Machine-learning estimates, not calculations

wurtzite GaN (P63mc), nearest-neighbor pair of sodium on the gallium site and an Ag_Ga substitution / estimated HSE06 (remark: shallow levels aren't counted) / ε(-3/-4) above the valence band maximum 2.79 eV
α-Al2O3, complex of substitutional Ba on the Al sublattice and a N_O substitution / ML-HSE06 (remark: shallow levels aren't counted) / +2/0 thermodynamic level (from VBM) 2.03 eV